Estimated by a model fitted to DFT

ML-HSE06 gives Al on the Zr sublattice immediately neighbouring Mn at a site normally held by Zr in Hf0.5Zr0.5O2 in hafnia's polar orthorhombic form, with Hf and Zr in alternate (001) planes a pair binding energy at total charge +1 of 0.58 eV.

ML-estimated r2SCAN gives interstitial P [+1] in θ-Al2O3 a migration barrier of 0.63 eV.

ML-predicted HSE06 predicts that a nearest-neighbor pair of N in place of one C atom and La on the C site in cubic diamond (C) (remark: shallow levels aren't counted) has a (-1/-2) level measured from the valence band maximum of 5.17 eV.

ML-estimated HSE06 predicts that selenium replacing a silicon atom paired with a lithium atom at an interstitial site in silicon has a neutral complex dissociation energy of 0.54 eV.

estimated HSE06 gives a complex of N occupying one O site and Li occupying one Si site at nearest-neighbour separation in α-quartz SiO2 [P3221] (remark: shallow levels aren't counted) a transition level below conduction band (-3/-4) of 1.69 eV.

estimated r2SCAN gives Sc(Ga) diffusing via V(Ga), q = -3 in GaSb [F-43m] (zinc-blende) an energy barrier for diffusion (excluding formation) of 1.87 eV.

estimated HSE06 predicts that the In_Ge substitutional defect in the first coordination shell of substitutional Cu on the Ge site in tetragonal GeO2 has a complex binding energy with E_F at mid-gap of -0.41 eV.

ML-estimated HSE06 predicts that As substituting for N paired with one Mg atom in place of a host Al atom at nearest-neighbour distance in wurtzite AlN [P63mc] (remark: shallow levels aren't counted) has a +2/+1 level relative to the VBM of 1.03 eV.

ML-HSE06 gives the Ca_Ga-P_Ga complex in crystalline InGaZnO4, with Ga and Zn ordered in rows a binding energy with the Fermi level at the conduction band's bottom of 0.86 eV.

ML-predicted HSE06 predicts that a complex of a nitrogen atom occupying an oxygen site and a W_Ce substitution in fluorite CeO2 (remark: shallow levels aren't counted) has a transition level above valence band (+7/+6) of 0.93 eV.

ML-estimated HSE06 predicts that an extra Si atom between lattice sites with substitutional I on the C site as its nearest neighbour in 4H-SiC (remark: shallow levels aren't counted) has a position of the +3/+2 level above the VBM of 0.86 eV.

ML-predicted HSE06 predicts that a single Zr atom replacing Ga in the first coordination shell of a single Be interstitial in β-Ga2O3 [C2/m] has a binding energy (positive if they attract) (Fermi level at mid-gap) of -0.77 eV.

ML-predicted HSE06 gives a vacancy left by a missing N atom with Y at a site normally held by B as its nearest neighbour in cubic BN a binding energy associated with Y_B(0) + v_N(+3) → Y_B–v_N(+3) of 3.54 eV.

ML-r2SCAN predicts that Co_i carrying total charge +3 in HfO2 [P21/c] (monoclinic) has a hopping barrier for long-range diffusion of 3.73 eV.

surrogate HSE06 gives In on the Ga site beside As substituting for Ga in zinc-blende GaAs [F-43m] (remark: shallow levels aren't counted) a transition level above valence band (+2/+1) of 0.46 eV.

ML-estimated HSE06 gives Hf on Ga's site next to S on N's site in wurtzite GaN a neutral-state association energy of -0.75 eV.